Approximate values from a learned model for real and hypothetical materials (not first-principles results)

- Ga<sub>4</sub>SiSb<sub>2</sub>Se (space group I-42m): ML-DFT-r2SCAN mean lattice thermal conductivity with one isotope of each element at 300 K by the Boltzmann equation in r2SCAN 10.0 W/(m K)
- Ag2CdGeSe4 (space group Cm): ML-DFT-r2SCAN formation energy -0.34 eV per atom